Note: every value here is a machine-learned estimate of the named method's result; none was calculated or measured. Some random noise has been added.

The value we adopt for the ML-HSE06 binding energy for neutral pair from neutral constituents (energy cost of separating the pair) of the complex formed by a substitutional gold impurity at the lanthanum site and a copper interstitial (Au(La)–Cuᵢ) in hexagonal lanthanum oxide (P3̄m1) is about 5.2 eV.
Q: What is the ML-HSE06 complex binding energy (neutral pair from neutral constituents, positive if bound) for the (Moᵢ + Wᵢ) complex in silicon (Si)? A: 0.65 eV.
At the ML-r2SCAN level, the solute segregation energy (energy with the dopant at its preferred interface site less that with it in the semiconductor) for the vanadium interstitial at the interface that Si(110) forms with LaGe (relaxed from COD 7222537) (remark: an idealized interface) is -2.8 eV.
Note on C occupying one Si site located at the Si(001)/K boundary (remark: an idealized interface): segregation energy (minimum dopant energy over interface sites minus its energy within the semiconductor) with ML-r2SCAN is -0.1 eV.
Here the pair binding energy (neutral pair from neutral constituents, positive means attraction) for the (Nb_{Ga}–Znᵢ) defect complex in alpha-GaN is given by ML-HSE06 as 0.5 eV.
For one Co atom in an interstitial position at the interface that Si(111) forms with YS (relaxed from COD 1539528) (remark: an idealized interface), we find the ML-r2SCAN best-site segregation energy to be -1.3 eV.
Applied to a complex of an added Ti atom on top of the layer and H substituting for S at nearest-neighbour separation in single-layer MoS₂, ML-HSE06 gives the pairing energy (isolated neutral defects minus neutral pair, positive if bound) as 2.32 eV.
